Approximate values from a learned model for real and hypothetical materials:

Cs10K5N3Cl6 (R-3m)
functional: ML-r2SCAN
volume: 37 Å³/atom

Zn15HgSi8O32 (P1)
functional: ML-r2SCANh
volume: 12 Å³/atom

Ca6MgTa2Co3Ag2 (P-3m1)
functional: ML-r2SCAN
highest plasma frequency: 2.6 eV

AlInAg (Ima2)
functional: ML-r2SCAN
interband ε2 (1.5 eV): 38